crystal & symmetry & system & theory & remark & result \\
\hline
Mg₅TeSe₄ & R3̄m & neutral Te monovacancy, Te-rich & ML-r2SCAN+rVV10 & - & formation enthalpy 2.2 eV \\
Sc3CSbN & P-3m1 & - & ML-DFT (r2SCAN) & - & estimated band gap Eg 0.0 eV \\
Rb2SiP2 & Ibam & - & ML-hybrid DFT (HSE06) & - & estimated band gap Eg 2.0 eV \\
YCo₃N₄ & Cm & (010) surface & ML-DFT (r2SCAN) & - & specific surface energy 1.1 J/m² \\
LiYZnP₂ & P3m1 & - & ML-hybrid DFT (HSE06) & - & estimated band gap Eg 1.1 eV \\
Hg(WO₂)₂(SeO₄)₃ & P1̄ & - & ML-r2SCAN+rVV10 & - & G-modulus 23 GPa \\
Re2P on AlN(0001) & - & - & ML-r2SCAN with HSE06 band edges & this method failed a lab check & φBn 2.3 eV \\
Mg₃TeSe₂ & Fdd2 & (131) surface, from the bulk band edges & ML-r2SCAN+rVV10 & - & ionization energy 6.2 eV \\
(SnO₂)₀.₄₇₄(Ga₂O₃)₀.₁₅₄(In₂O₃)₀.₁₂₈(HfO₂)₀.₂₄₄ glass & - & - & ML-r2SCAN+rVV10 & a learned potential made the glass & energy of formation -2.2 eV atom⁻¹ \\
YZrRe3Os & P-6m2 & - & ML-DFT (r2SCAN) & - & bulk modulus B 238 GPa \\
HgCrF₆ & R3̄ & - & ML-hybrid DFT (HSE06) & - & high-frequency dielectric constant 2.7 \\
Cu₂Sr₁₃O₁₆ & C2/m & (201̄) surface & ML-r2SCAN+U+rVV10 & - & ionization energy 4.2 eV \\
KHF2 & I4/mcm & Ca on K's site & ML-hybrid DFT (HSE06) & further charges may be stable & trap level Et − Ev (0/+1) 8.5 eV \\
β-In₀.₅Al₁.₅O₃/β-Al₀.₂₅In₀.₂₅Ga₁.₅O₃ heterojunction, (010) orientation, at the in-plane lattice constant of β-Al₀.₅Ga₁.₅O₃ & - & - & an ML model of a dielectric-dependent hybrid with spin–orbit coupling & this method failed a lab check & Ec(β-Al₀.₂₅In₀.₂₅Ga₁.₅O₃) - Ec(β-Al₁.₅In₀.₅O₃) -0.8 eV \\
Mn₆Co₅Ir & Immm & - & ML-DFT (r2SCAN) & - & αV/3 at 300 K 11 10⁻⁶/K \\
Ba₂TiSiO₆ & P2₁/c & O monovacancy & ML-DD-RSH-CAM & further charges may be stable & trap level Et − Ev (0/+1) 4.7 eV \\
Ba₂Rh₂In & Immm & - & ML-DFT (r2SCAN) & - & G-modulus 18 GPa \\
Ni₃Si in contact with diamond (110) & - & - & ML-r2SCAN with HSE06 band edges & this method failed a lab check & φBn 4.4 eV \\
Pd₅Al₂ & Pnma & (101) surface & ML-DFT (r2SCAN) & - & electron work function 4.6 eV \\
Sr₈Ag₂Ta & P2/m & - & ML-DFT (r2SCAN) & - & G-modulus 9 GPa \\
indium germanate (In₂Ge₂O₇) & C2/m & In antisite on the Ge site, in the growth that favours it most & ML-r2SCAN with HSE06 band edges & further charges may be stable & ΔHf (EF = E_VBM + Eg/2) 2.8 eV \\
hexagonal Zr₅Si₃ (101̄0)/tetragonal AgAuF₄ (100) Schottky contact & - & - & ML-r2SCAN+rVV10 with HSE06 band edges & this method failed a lab check & φBn 0.9 eV \\
KTaO₃/Sr₀.₅Ba₀.₅TiO₃ heterojunction, (001) orientation, at the in-plane lattice constant of Ba₀.₅Sr₀.₅TiO₃ & - & - & an ML model of a dielectric-dependent hybrid with spin–orbit coupling & this method failed a lab check & Ev(KTaO₃) - Ev(Ba₀.₅Sr₀.₅TiO₃) -0.5 eV \\
Ba0.5Ca0.5Zr0.75Ge0.25O3/LaGaO3 on BiAl0.75Lu0.25O3(001) & - & - & an ML model of a dielectric-dependent hybrid with spin–orbit coupling & this method failed a lab check & Ec(LaGaO₃) - Ec(Ba₀.₅Ca₀.₅Zr₀.₇₅Ge₀.₂₅O₃) 0.2 eV \\
Zr4Ti4InC3 & P4/mmm & - & ML-DFT (r2SCAN) & - & G-modulus 96 GPa \\
Ni2Pd3Cu2Au & P-4m2 & - & ML-DFT (PBEsol) & - & bulk resistivity at room temperature 5 micro-ohm cm \\
R-3m RbTmS2(0001) on Pm-3m Ca3SnO(110) & - & - & ML-r2SCAN+rVV10 with HSE06 band edges & 4f levels left out & Ev(RbTmS₂) - Ev(Ca₃SnO) -2.6 eV \\
amorphous Ge19Se40Te33S8 & - & - & ML-r2SCAN with HSE06's shift & a learned potential made the glass; this method failed a lab check & estimated Tauc gap 1.1 eV \\
Ni3BiN & Cmcm & (010) surface & ML-DFT (r2SCAN) & - & r2SCAN-calculated hydrogen adsorption energy ΔE_H -0.3 eV \\
Mg₂TiIr₅B₂ & P4/mbm & (310) surface & ML-DFT (r2SCAN) & - & r2SCAN Ead(CO) -2.5 eV \\
trigonal MgI₂ (0001)/rhombohedral Bi₂Te₂S (0001) heterostructure & - & - & ML-r2SCAN+rVV10 with HSE06 band edges & - & Ev(MgI₂) - Ev(Bi₂Te₂S) -1.4 eV \\
Sc₄GaBiN & P3̄m1 & (101̄0) surface & ML-DFT (r2SCAN) & - & specific surface energy 1.0 J/m² \\